We used a machine-learned model to estimate what the named method would give for every value below; these are not calculations or measurements. Some random noise has been added.

Applied to YRh (relaxed from COD 2310893) on Si(100) with the Al interstitial at the interface (remark: an idealized interface), surrogate r²SCAN gives the segregation energy (final minus initial energy as the dopant leaves the semiconductor interior for the best interface site) as -2.84 eV.
The surrogate r²SCAN data give the minimum segregation energy (interface minus semiconductor interior, at the most favourable site) for substitutional S at the plane of contact between Li and Si(111) (remark: an idealized interface) as -3.3 eV.
The short answer is that the surrogate r²SCAN interfacial segregation energy for the CuAl2 (relaxed from COD 9012196)/Ge(110) interface with Si at a site normally held by Ge (remark: an idealized interface) is 0.08 eV.
For reference, the surrogate r²SCAN segregation energy per dopant atom for Zn on the Ge sublattice at the junction of Cr3Ge and Ge(111) (remark: an idealized interface) is about -0.4 eV.
Result for Hf at an interstitial site at the Cu (fcc)/Si(100) interface (remark: an idealized interface), surrogate r²SCAN level, interfacial dopant segregation energy: -2.1 eV.
The binding energy of the complex (> 0 is attractive) for neutral pair from neutral constituents that surrogate HSE06 assigns to Pd at an interstitial site neighboring a Ga vacancy in gallium(III) arsenide is about 3.23 eV.
Within the surrogate r²SCAN approximation, the relaxed adhesion energy (work per area to split the interface, minimized over which surface keeps the impurity) for an overlayer of Fe(110) on baddeleyite-structured ZrO2(001) with Ti at a coverage of 0.67 ML at the buried interface (remark: not checked against measurements) takes the value about 1.49 J/m².
Entry for Al on Ga's site next to interstitial Sc in zinc-blende GaAs (F-43m): surrogate HSE06 binding energy Eb for neutral pair from neutral constituents (positive if bound) = 0.5 eV.
The table lists the surrogate r2SCAN+rVV10 work of adhesion (energy per area to part the interface into relaxed surfaces, leaving the impurity where the energy is lower) for TiN(001) on Mo-terminated Mo3Si(110) with a sheet density of 7.9e14 N atoms per cm² where the two meet (remark: this method has passed no lab check, and failed one on pairs that react) as 2.2 J/m².
Entry for carbon at an interstitial site adjacent to sulfur at an interstitial site (C_i–S_i) in h-BN: surrogate HSE06 complex binding energy (positive if bound) for neutral pair from neutral constituents = 3.3 eV.
For a vacant site bordered by three P and one Al in substitutional positions in diamond cubic Si (Fd-3m), we find the surrogate HSE06 total complex binding energy (summed formation energies of the neutral constituents minus that of the neutral cluster) to be 6.4 eV.
In this work, the relaxed adhesion energy (work per area to split the interface, minimized over which surface keeps the impurity) for Co(0001) in contact with La2O3(0001) across an interface containing a sheet density of 7.5e14 P atoms per cm² (remark: not checked against measurements) at the surrogate r²SCAN level is 0.86 J/m².
With surrogate r²SCAN, the dopant segregation energy (positive if the dopant prefers the semiconductor interior to every interface site) for the F_i defect in the interfacial region of YIn3/Ge(111) (remark: an idealized interface) is about -2.77 eV.
The surrogate r²SCAN segregation energy (best interface site versus semiconductor bulk, negative values favour pile-up) for Zn occupying one Si site at the PdIn (CsCl type)/SiGe(100) interface (remark: an idealized interface) is about -1.5 eV.
[surrogate r2SCAN+rVV10] The separation energy per unit area (after relaxation, impurity kept on the side that minimizes the energy) for a layer of La(001) on a substrate of B-terminated TiB2(0001) with N at a dose of 9.5e14 cm^-2 sandwiched between them (remark: this method has passed no lab check, and failed one on pairs that react) is 1.6 J/m².
Surrogate r2SCAN+rVV10 work of separation for Nb(110) on HfSiO4(101) with Cl at a coverage of 0.77 ML between them (remark: this method failed a lab check: a work of adhesion's change between two substrates): 0.4 J/m².
For substitutional Bi on the Si site at the interface that Si(111) forms with Ca2N (relaxed from COD 2200084) (remark: an idealized interface), we find the surrogate r²SCAN best-site segregation energy to be -1.71 eV.
Surrogate r²SCAN bulk-to-interface segregation energy for Zr at an interstitial site at the interface of amorphous Lu0.8Ti0.2O1.6 on Si(100) (remark: an idealized interface; a learned potential made the glass): -1.0 eV.
